Output of a DFT surrogate for real and hypothetical materials (not simulated directly)

* Eu3Be2ZnSb3H3 (P4/nmm): ML-HSE predicted bandgap 0.6 eV